Machine-learning estimates, not calculations

Calculations on mobile interstitial Zn [0] in α-Al2O3 with estimated r2SCAN yield a migration barrier of 1.47 eV.
Calculations on a single Si atom replacing O adjacent to an interstitial N atom in monoclinic HfO2 with ML-estimated HSE06 yield a binding energy for E_F pinned at the conduction band's bottom of -0.71 eV.
With ML-HSE06, we obtain for molybdenum substituting for gallium next to a chromium interstitial in hexagonal GaN a binding energy (positive if they attract) (Mo_Ga(0) + Cr_i(+1) → Mo_Ga–Cr_i(+1)) of 1.16 eV.
Calculations on the 0 state of vacancy-mediated Co_Si (V_Si partner) in 4H-SiC with estimated r2SCAN yield an energy barrier for diffusion (excluding formation) of 4.09 eV.